Machine-learning estimates, not calculations

Crystal, Functional, Remark, Work of separation [J m-2]
hexagonal Nb4AlC3(0001) grown on hexagonal BaAg5(11-21), ML-predicted r²SCAN+rVV10, -, 2.6
rhombohedral Sb(0001) grown on tetragonal BaSe3(101), ML-predicted r²SCAN+rVV10, this method failed a lab check: work of separation, 0.4
cubic ScPt3(111) grown on bcc Li(111), ML-predicted r²SCAN+rVV10, -, 2.6
P4/mmm TiAl(101) on P-6m2 ZrTe(10-11), ML-predicted r²SCAN+rVV10, -, 2.8